Calculated results with some random noise added

With approximate r2SCAN, we obtain for Si-site Bi with an adjacent Si vacancy with charge +1 in SiC (4H, unpaired electrons: 2) an energy barrier for diffusion (excluding formation) (within the (0 0 1) plane) of 7.07 eV.